Surrogate-model predictions

When Pm-3m YbHg(100) on Pa-3 RuS2(100) is calculated with ML-predicted r2SCAN+rVV10 (remark: this method failed a lab check: work of separation), the work of separation is 2.41 J/m².
We ran ML-predicted r2SCAN+rVV10 on the orthorhombic InS(100)/cubic ZnSe(110) interface and found that its work of separation is 0.61 J/m².
When the cubic LiBr(100)/orthorhombic Na3AgO2(001) interface is calculated with ML-predicted r2SCAN+rVV10, the work of separation is 0.38 J/m².
When the hexagonal ScTe(10-13)/full-Heusler Co2FeAl(111) interface is calculated with ML-predicted r2SCAN+rVV10, the work of separation is 3.31 J/m².
When the tetragonal TiH2(101)/cubic RbBr(110) interface is calculated with ML-predicted r2SCAN+rVV10 (remark: this method failed a lab check: work of separation), the work of separation is 0.27 J/m².
When the tetragonal SrNb4O6(001)/hexagonal TaB2(10-11) interface is calculated with ML-predicted r2SCAN+rVV10, the work of separation is 1.23 J/m².
When the orthorhombic Si2N2O(110)/rhombohedral MgCN2(01-12) interface is calculated with ML-predicted r2SCAN+rVV10, the work of separation is 1.32 J/m².
We ran ML-predicted r2SCAN+rVV10 on the B3 BeTe(111)B/trigonal Mg3Sb2(0001) interface and found that its work of separation is 0.9 J/m².
When AgMg(110) in contact with OsB2(210) is calculated with ML-predicted r2SCAN+rVV10 (remark: this method has passed no lab check, and failed one on pairs that react), the work of separation is 2.44 J/m².
We ran ML-predicted r2SCAN+rVV10 on the CrB-type TaB(001)/orthorhombic CsPbBr3(010) interface (remark: this method failed a lab check: work of separation) and found that its work of separation is 1.52 J/m².
When the tetragonal Ti5Si4(100)/monoclinic SrBi2O4(100) interface is calculated with ML-predicted r2SCAN+rVV10 (remark: this method failed a lab check: work of separation), the work of separation is 1.25 J/m².
We ran ML-predicted r2SCAN+rVV10 on the hexagonal Ta4AlC3(0001)/orthorhombic ZrGe2(010) interface and found that its work of separation is 4.46 J/m².
We ran ML-predicted r2SCAN+rVV10 on the CsCl-type TbMg(110)/cubic Cu3Au(111) interface and found that its work of separation is 2.77 J/m².
We ran ML-predicted r2SCAN+rVV10 on CoAl(110) on ZnTiO3(10−14) (ilmenite structure) (remark: this method failed a lab check: a work of adhesion's change between two substrates) and found that its work of separation is 1.82 J/m².
We ran ML-predicted r2SCAN+rVV10 on the cubic ZrRh3(110)/cubic Yb(111) interface and found that its work of separation is 3.35 J/m².
When Fm-3m Al(100) on Fm-3m Rb2O(111) is calculated with ML-predicted r2SCAN+rVV10 (remark: this method failed a lab check: work of separation), the work of separation is 0.42 J/m².
We ran ML-predicted r2SCAN+rVV10 on the hexagonal HfB2(0001)/rhombohedral CrBr3(0001) interface (remark: this method failed a lab check: work of separation) and found that its work of separation is 1.61 J/m².
We ran ML-predicted r2SCAN+rVV10 on the monoclinic Nb2O5(111)/rhombohedral RbTbSe2(10-14) interface and found that its work of separation is 0.7 J/m².
We ran ML-predicted r2SCAN+rVV10 on the hexagonal Zr(10-10)/grossite CaAl4O7(110) interface (remark: this method failed a lab check: work of separation) and found that its work of separation is 2.33 J/m².
We ran ML-predicted r2SCAN+rVV10 on the rhombohedral LiPb(11-20)/corundum-type Cr2O3(0001) interface (remark: this method failed a lab check: work of separation) and found that its work of separation is 2.11 J/m².
We ran ML-predicted r2SCAN+rVV10 on the monoclinic LaTaO4(100)/trigonal Sm2O2S(01-11) interface and found that its work of separation is 1.21 J/m².
When Pm-3m SrMg(110) on P4/nmm ZrSiS(001) is calculated with ML-predicted r2SCAN+rVV10, the work of separation is 1.18 J/m².
When P63/mcm Ta5N6(0001) on Fm-3m CdF2(111) is calculated with ML-predicted r2SCAN+rVV10 (remark: this method failed a lab check: work of separation), the work of separation is 2.55 J/m².
We ran ML-predicted r2SCAN+rVV10 on the marcasite-type NiSb2(010)/tetragonal YSi2(101) interface and found that its work of separation is 1.6 J/m².